Surrogate-model predictions

Task: estimate the surrogate r2SCAN+rVV10 result for orthorhombic Li₂PdO₂(011) with an orthorhombic V₂C(110) overlayer (remark: this method failed a lab check: work of separation).
Answer: interfacial work of separation 2.48 J/m^2

Task: estimate the surrogate r2SCAN+rVV10 result for orthorhombic Bi₂MoO₆(110) with a tetragonal HfH₂(101) overlayer (remark: this method failed a lab check: work of separation).
Answer: interfacial work of separation 1.59 J/m^2

Q: What does surrogate r2SCAN+rVV10 give for 6H SiC(0001)A with a hexagonal ScB₂(0001) overlayer (remark: this method failed a lab check: work of separation)?
A: The interfacial work of separation is 4.14 J/m^2.

Task: estimate the surrogate r2SCAN+rVV10 result for cubic V(110) with a cubic ThSe(100) overlayer.
Answer: interfacial work of separation 2.44 J/m^2

Task: estimate the surrogate r2SCAN+rVV10 result for Pnma TiSi(210) on Pca21 ZrO2(100) (remark: this method failed a lab check: work of separation).
Answer: interfacial work of separation 1.91 J/m^2

Task: estimate the surrogate r2SCAN+rVV10 result for Al(001) on NaCl(110) (rock salt type) (remark: this method failed a lab check: a work of adhesion's change between two substrates).
Answer: interfacial work of separation 0.33 J/m^2

Task: estimate the surrogate r2SCAN+rVV10 result for cubic CuI(110) with an orthorhombic CoGe₂(110) overlayer (remark: this method failed a lab check: work of separation).
Answer: interfacial work of separation 1.2 J/m^2

Task: estimate the surrogate r2SCAN+rVV10 result for rhombohedral Ti₂O₃(112̄0) with a cubic Co(111) overlayer.
Answer: interfacial work of separation 2.63 J/m^2

Task: estimate the surrogate r2SCAN+rVV10 result for Pa-3 PtP2(110) on F-43m LiAlSi(110).
Answer: interfacial work of separation 2.36 J/m^2

Q: What does surrogate r2SCAN+rVV10 give for orthorhombic Cs₂Se₃(010) with an orthorhombic FeP₂(101) overlayer?
A: The interfacial work of separation is 0.58 J/m^2.

Task: estimate the surrogate r2SCAN+rVV10 result for orthorhombic Pd₃Te₂(110) with a cubic VH₂(111) overlayer.
Answer: interfacial work of separation 1.67 J/m^2

Q: What does surrogate r2SCAN+rVV10 give for P63/mcm Y5Ge3(10-10) on F-43m NbRuSb(110) (remark: this method failed a lab check: work of separation)?
A: The interfacial work of separation is 2.75 J/m^2.

Q: What does surrogate r2SCAN+rVV10 give for hexagonal Nb₄AlC₃(0001) with a cubic ErMg(100) overlayer?
A: The interfacial work of separation is 3.07 J/m^2.

Q: What does surrogate r2SCAN+rVV10 give for Pnma NdGaO3(001) on Pnma LaGaO3(100)?
A: The interfacial work of separation is 3.15 J/m^2.

Task: estimate the surrogate r2SCAN+rVV10 result for trigonal CaMg₂As₂(101̄1) with a rhombohedral CuInO₂(011̄2) overlayer.
Answer: interfacial work of separation 0.93 J/m^2

Task: estimate the surrogate r2SCAN+rVV10 result for tetragonal Rb₂CaH₄(001) with an orthorhombic RuSb₂(110) overlayer.
Answer: interfacial work of separation 0.47 J/m^2